Formula; Space group; Method; A^U
ZnTeO4; #31; ML-r²SCAN; 0.65
Mg7Zr2; #162; ML-r²SCAN; 2.13